Learned estimates of DFT results for materials that may not exist (not first-principles results)

Compound & Symmetry & Functional & m$_{h}$* [m_e] \\
\hline
Sm2MgZnSe5 & Cmc21 & ML-r²SCAN & 0.7 \\